LiBaInS3 (Cmcm) by ML-r2SCAN and PBEsol -> ε_s 19.5
BaRh2Ge2 (I4/mmm) by ML-r2SCAN -> orientation-averaged linear expansion coefficient α(300 K) 11.3 ×10⁻⁶ K⁻¹
Rb2BaW2O8 (R-3m) by ML-HSE06 -> high-frequency relative permittivity 2.81
strontium monoselenide (Fm-3m), H at an interstitial site (H_{i}), at the defect's most favorable μ limit by ML-r2SCAN+rVV10 with HSE06 band edges (remark: further charges may be stable) -> midgap formation energy 2.09 eV
BaZn(BO3)F (P-6), Fe-for-Zn substitution (FeZn) by ML-HSE06 (remark: further charges may be stable) -> (0/−) thermodynamic transition level above the valence band edge 5.09 eV
Al7Cu10 (Cmce) by ML-r2SCAN, quasi-harmonic to first order -> r2SCAN-calculated average linear thermal expansivity at T = 300 K 14.8 ×10⁻⁶ K⁻¹
In0.1875Ga0.8125As0.625Sb0.375/Al0.5Ga0.5Sb on InAs(001) by ML-HSE06 + SOC (remark: this method failed a lab check) -> VBO (In0.1875Ga0.8125As0.625Sb0.375 − Al0.5Ga0.5Sb) 0.04 eV
Cs2Nb2P2S11 (P21/m) by ML-HSE06 -> predicted band gap 2.34 eV
V4CrCu5 (P4/mmm) by ML-r2SCAN -> elastic shear modulus 64 GPa
Sc4Nb5C4Rh5 (P-3m1) by ML-r2SCAN -> Drude plasma frequency calculated with r2SCAN 3.07 eV
KCu3F7 (C2/c) by ML-r2SCAN+U -> bulk modulus K 56 GPa
RaZrS3 (Pnma), for T = 300 K by ML-r2SCAN+rVV10 -> lattice contribution to thermal conductivity in the isotopically pure limit 1.63 W m-1 K-1
GdYO3 (R-3) by ML-r2SCAN -> electron band mass 0.81 m_e
NbHTeSe (R3m) by ML-r2SCAN+rVV10 -> electron band mass 0.59 m_e
Tb3InN (Pm-3m), (110) surface by ML-r2SCAN -> surface formation energy 1.44 J m⁻²
Zr4ScCrRu2C4 (Cmmm) by ML-r2SCAN -> formation energy per atom -0.63 eV/atom
Nb24IrPd3Pt4 (Pm-3) by ML-r2SCAN -> formation energy per atom -0.37 eV/atom
Sc3CoC4 on α-Ga2O3(0001) by ML-r2SCAN with HSE06 band edges (remark: this method failed a lab check) -> n-type Schottky barrier -0.08 eV
Cu (Fm-3m), dilute Sn solute by ML-r2SCAN -> solution energy relative to the elemental solute 0.53 eV
amorphous Hf44Zr29Al27 oxide by ML-r2SCAN+rVV10 (remark: a learned potential made the glass) -> volumetric mass density 6.91 g/cc
Sc6MnCa2 (P-62m), (11-20) surface by ML-r2SCAN -> workfunction 2.96 eV
Li2Al2SeS3 (C2), (210) surface by ML-r2SCAN+rVV10 -> E_vac − E_VBM 6.18 eV
P63mc CdSe(10-10) on I-42m Cu2HgGeS4(001) by ML-r2SCAN+rVV10 with HSE06 band edges -> VBO (CdSe − Cu2HgGeS4) -0.39 eV
Pd6Sb2As (P-62m) by ML-PBEsol -> electron-phonon resistivity at 300 K 31.4 μΩ·cm